This document contains no calculations or measurements, only machine-learned estimates of what each named method would give. Some random noise has been added.

[ML-estimated HSE06] The binding energy of the added interstitial for silicon containing one Fe atom in an interstitial position attached to a dopant-vacancy complex of composition Be2V (remark: all defects neutral) is about 2.1 eV.
The interface segregation energy (referenced to the dopant inside the semiconductor, negative if the best interface site attracts it) that ML-estimated r2SCAN assigns to an extra Na atom between lattice sites at the interface of Si(001) with an overlayer of Au3Cu (relaxed from COD 1510492) (remark: an idealized interface) is -2.5 eV.
Applied to an interface between Mo and Si(110) containing an extra Cr atom between lattice sites (remark: an idealized interface), ML-estimated r2SCAN gives the dopant segregation energy as -1.8 eV.
In the case of one Zn atom in place of a host Si atom at the boundary between SiGe(110) and a film of W (remark: an idealized interface), the segregation energy (dopant energy at the best interface site minus that inside the semiconductor) from ML-estimated r2SCAN is about -1.45 eV.
Using ML-estimated HSE06, we find that the binding energy of the added interstitial for a vacancy whose nearest neighbours include three Mg in germanium with Na at an interstitial site attached (remark: all defects neutral) is 1.7 eV.
For the best-site segregation energy for a substitutional Te atom at the junction of TiN and Ge(110) (remark: an idealized interface), the ML-estimated r2SCAN value is about -2.7 eV.
The binding energy (energy released when two neutral defects form a neutral pair) that ML-estimated HSE06 assigns to the N_i defect and the Al interstitial in adjacent positions in the SiGe lattice is 2.76 eV.
Next is Mo substituting for Hf and a single Fe interstitial on neighbouring sites in polar orthorhombic HfO2, where ML-estimated HSE06 puts the binding energy (cost of moving the two defects far apart, all species neutral) at 5.2 eV.
We report the ML-estimated HSE06 cluster binding energy (isolated neutral vacancy and dopants minus the neutral cluster) for the Sn2SbV complex in Ge as about 2.74 eV.
At the ML-estimated HSE06 level, the defect-pair binding energy for the 1NN complex of Bi at a site normally held by S with an extra Hf atom between lattice sites in WS2 (P63/mmc) (remark: all defects neutral) is 0.5 eV.
The ML-estimated r2SCAN data give the segregation energy for one Ta atom in an interstitial position at the interface that Si(111) forms with K (remark: an idealized interface) as -1.6 eV.
In ML-estimated HSE06, the binding energy of the added interstitial associated with a cluster of two N substituted next to a vacancy in silicon with the Sc_i defect attached (remark: all defects neutral) is 3.9 eV.
Question: For substitutional Pd and C occupying one Si site on neighbouring sites in silicon, what is the binding energy (cost of moving the two defects far apart, all species neutral) in ML-estimated HSE06? Answer: 0.3 eV.
